Machine-learning estimates, not calculations

Q: What does ML-predicted r2SCAN+rVV10 give for P4/nmm TaMoN(001) on P63/mmc Ti3SiC2(0001)?
A: The interfacial work of separation is 3.58 J/m2.

Task: estimate the ML-predicted r2SCAN+rVV10 result for I4/mmm TiGa3(001) on I-42m Cu2WS4(001) (remark: this method failed a lab check: work of separation).
Answer: interfacial work of separation 1.36 J/m2